These calculated values have been blurred a little, so none is exact

* wurtzite GaN, vacancy on the Ga sublattice paired with the Zn-on-Ga substitution at nearest-neighbour distance: approximate HSE06 (remark: Zn_Ga–v_Ga(+1) can rearrange into a lower defect; the host may rearrange around Zn_Ga–v_Ga(+1); Zn_Ga–v_Ga(0) can rearrange into a lower defect; the host may rearrange around Zn_Ga–v_Ga(0); Zn_Ga–v_Ga can rearrange into a lower defect) ε(+1/0) above the valence band maximum 1.22 eV
* monoclinic HfO2, complex of Zr at a site normally held by Hf and the La_Hf substitutional defect at nearest-neighbour separation: approximate HSE06 (remark: the host may rearrange around La_Hf(+2)) stabilization energy of the pair in La_Hf(+2) + Zr_Hf(0) → La_Hf–Zr_Hf(+2) -0.1 eV